-- ML-estimated shear modulus of Ti₂BSe is 95 gigapascals
Just to confirm, the room-temperature ML-estimated shear modulus G of NbTi₀.₉₂Sc₀.₀₈V is 39.0 GPa.
The ML-estimated Debye characteristic temperature of SmNa₉Te₆ is usually quoted as 197 kelvins.
Sample: F₅FeGa. Known ML-estimated refractive index: 1.49.